These calculated values have been blurred a little, so none is exact.

Q: What is the approximate DFT-HSE06 pair binding energy for neutral defects (positive means attraction) for interstitial H next to interstitial H in zinc-blende SiGe (F-43m, an ordered alloy)? A: about 2.07 eV.
For V_Sc-mediated Y_Sc diffusion in bixbyite Sc2O3 (Ia-3, no. 206, charge state -3), the barrier to migration in the [1 1 -1] direction at the approximate DFT-HSE06 level of theory is 2.7 eV.
Modelling Sn_i migration in monoclinic ZrO2 (P2_1/c, no. 14, charge state 0) with approximate DFT-HSE06, one finds that the barrier to migration in the [1 0 1] direction is about 1.84 eV.
Q: What is the approximate DFT-r2SCAN lowest energy found at a separation of 4.4 Å relative to the nearest-neighbor pair (charge state +4) for fluorine incorporated on the carbon sublattice adjacent to vanadium incorporated on the silicon sublattice in 4H-SiC (remark: F_C–vanadium_Si(+4) may not be converged)? A: 0.7 eV.
